Rough figures, taken from calculations and perturbed at random.

The approximate DFT-r2SCAN number for the association energy (> 0 is attractive) for V_O⁰ + H_i¹⁺ ⇌ (V_O-H_i)¹⁺ of a vacancy on the O sublattice neighboring interstitial H in InGaZnO4 (P2/m, monoclinic, modeled as an ordered alloy) is about 1.59 eV.
The approximate DFT-HSE06 result for the ΔE_m for 3D migration of Mg_i migration in Ge (Fd-3m, cubic, diamond-cubic, +2 charge state) is 1.44 eV.
Density functional theory with approximate DFT-HSE06 puts the metastable (1+/0) thermodynamic transition level below the conduction band edge for Br on Te's site next to a vacancy of Cd in zinc-blende CdTe (F-43m) at 1.32 eV.
Modelling GeS on InSe (remark: this method failed a lab check: barrier for holes) with approximate r2SCAN+rVV10 with HSE06 band edges, one finds that the E_v(InSe) - E_v(GeS) is -0.67 eV.
According to approximate DFT-HSE06, the association energy (> 0 is attractive) for neutral pair from neutral constituents for a F dopant on an O site neighboring a vacancy on the Ga sublattice in β-Ga2O3 (remark: v_Ga can rearrange into a lower defect) equals 3.2 eV.
Here the n-type SBH for NbRh on AlGaN2(000-1) (remark: this method failed its lab check) is given by approximate r2SCAN with HSE06 band edges as about 1.74 eV.
The predicted E_v(PbS) - E_v(GaN) for Fm-3m PbS(100) on F-43m GaN(110), using approximate r2SCAN+rVV10 with HSE06 band edges, is 1.49 eV.
Approximate r2SCAN+rVV10 predicts the work of separation (WoS) for a film of Y2GeO5(10-1) (C2/c) on InSb(100) (F-43m) to be about 0.37 J m⁻².
For the energy change on moving the impurity from bulk silicon to the interface of an interfacial Mg_Ge or Mg_Si defect in the Si0.75Ge0.25/Si(001) heterostructure (1.69 x 10^14 cm^-2) (remark: the alloy is an ordered stand-in), approximate DFT-r2SCAN yields -0.2 eV.
Property: electron Schottky barrier shift Δφ_Bn; system: Sn substituting for Ge in plane 3 of the Si0.5Ge0.5/amorphous Ni0.50(Si,Ge)0.50 interface (site 4, coordinated by 4 Si, sample 2); approximate HSE06 + spin-orbit coupling value: about -0.07 eV.
